Calculated results with some random noise added

Crystal, Symmetry, System, Functional, Remark, Result
theta-Al2O3, #12, magnesium–magnesium complex (Mg(Al)–Mg(Al)), approximate hybrid DFT (HSE06), -, "pair binding energy (Mg(Al)[0] + Mg(Al)[1+] ⇌ (Mg(Al)-Mg(Al))[1+], energy cost of separating the pair) 0.21 eV"
cubic BAs, F-43m, Si on As's site next to Si on As's site, approximate hybrid DFT (HSE06), -, charge-state transition level (2-/1-) referenced to the VBM 0.99 eV
LaAlO3, #167, "platinum interstitial migration, rhombohedral, net charge 0", approximate DFT (r2SCAN), -, 3D migration barrier 1.54 eV
AlAs, #216, "silver interstitial migration, zinc-blende, singly positive", approximate DFT (r2SCAN), -, 3D migration barrier 0 eV
InGaZnO4, #10, "lithium–zinc complex (Li(Zn)–Zn(Ga)), alloy in an ordered configuration", approximate hybrid DFT (HSE06), -, charge-state transition level (2-/1-) referenced to the VBM 1.57 eV
diamond cubic Si, -, germanium–phosphorus complex (Ge(Si)–P(Si)), approximate hybrid DFT (HSE06), -, "pair binding energy (Fermi energy at the valence band edge, energy cost of separating the pair) -0.07 eV"
wurtzite AlN, -, magnesium–zinc complex (Mg(Al)–Zn(Al)), approximate hybrid DFT (HSE06), -, charge-state transition level (1-/0) referenced to the VBM 0.73 eV
wurtzite GaN, #186, fluorine–manganese complex (F(N)–Mn(Ga)), approximate hybrid DFT (HSE06), -, charge-state transition level (1+/2+) referenced to the VBM 0.54 eV
LiTaO3, #161, "fluorine interstitial migration, rhombohedral, singly negative", approximate DFT (r2SCAN), -, 3D migration barrier 0.56 eV
2H-MoS2, #194, phosphorus–tantalum complex (P(S)–Ta(Mo)), approximate hybrid DFT (HSE06), -, charge-state transition level (2-/1-) referenced to the VBM 0.31 eV
cubic GaSb, -, beryllium–gallium complex (Be(Ga)–Ga(Sb)), approximate hybrid DFT (HSE06), Ga_Sb(0) may not be converged, "pair binding energy (neutral pair from neutral constituents, energy cost of separating the pair) 0.48 eV"
4H-SiC, -, fluorine–oxygen complex (F(i)–O(i)), approximate hybrid DFT (HSE06), -, "pair binding energy (F(i)[1-] + O(i)[0] ⇌ (F(i)-O(i))[1-], energy cost of separating the pair) 1.16 eV"
B1 MgO, -, nitrogen–titanium complex (N(O)–Ti(Mg)), approximate hybrid DFT (HSE06), -, "pair binding energy (N(O)[0] + Ti(Mg)[2+] ⇌ (N(O)-Ti(Mg))[2+], energy cost of separating the pair) 0.15 eV"
WSe2, P63/mmc, "Pd migration by the interstitial mechanism, bulk 2H, charge 0", approximate hybrid DFT (HSE06), -, energy barrier for migration within the (0 0 1) plane 0.81 eV
baddeleyite (ZrO2), -, aluminum–nitrogen complex (Al(Zr)–N(O)), approximate hybrid DFT (HSE06), the host may rearrange around Al_Zr–N_O(0), charge-state transition level (0/2+) referenced to the VBM 2.79 eV
low quartz (SiO2), -, tin–vacancy complex (Sn(Si)–Va(O)), approximate hybrid DFT (HSE06), the host may rearrange around Sn_Si–v_O(-2), charge-state transition level (2-/1-) referenced to the VBM 6.75 eV
WS2, #194, "gold interstitial migration, bulk 2H, singly positive", approximate hybrid DFT (HSE06), "r2SCAN's barrier changed by -0.10 eV from the smaller supercell to the larger, so it may not be converged in the cell's size", energy barrier for migration within the (0 0 1) plane 0.14 eV
CaF2, #225, "tantalum interstitial migration, fluorite-type, doubly positive, unpaired electrons: 1", approximate DFT (r2SCAN), -, 3D migration barrier 2.48 eV
m-HfO2, -, titanium–oxygen complex (Ti(Hf)–O(i)), approximate hybrid DFT (HSE06), -, charge-state transition level (2-/0) under the CBM 3.5 eV
Si2N2O, Cmc21, Al on Si's site next to O on N's site, approximate hybrid DFT (HSE06), -, "pair binding energy (neutral pair from neutral constituents, energy cost of separating the pair) 4.7 eV"
zircon-type HfSiO4, -, lanthanum–titanium complex (La(Hf)–Ti(Hf)), approximate hybrid DFT (HSE06), -, charge-state transition level (3-/2-) referenced to the VBM 6.43 eV
zinc-blende GaAs, F-43m, B on Ga's site next to a vacancy of Ga, approximate hybrid DFT (HSE06), B_Ga–v_Ga can rearrange into a lower defect; v_Ga can rearrange into a lower defect, "pair binding energy (B(Ga)[0] + Va(Ga)[0] ⇌ (B(Ga)-Va(Ga))[0], energy cost of separating the pair) -0.12 eV"
CuAu-I ordered In0.5Ga0.5As, -, "beryllium–vacancy complex (Be(Ga)–Va(As)), alloy in an ordered configuration", approximate hybrid DFT (HSE06), -, charge-state transition level (0/2+) under the CBM 0.46 eV
alpha-quartz GeO2, -, nitrogen–vacancy complex (N(O)–Va(O)), approximate hybrid DFT (HSE06), N_O–v_O(+1) has rearranged away from the named sites; N_O–v_O(0) has rearranged away from the named sites, charge-state transition level (0/1+) referenced to the VBM 3.07 eV